ML estimates for real and hypothetical materials (not first-principles results).

When YCd$_{2}$LiS$_{4}$ [P4/n] is calculated with ML-r²SCAN, the estimated band gap is 2.41 eV.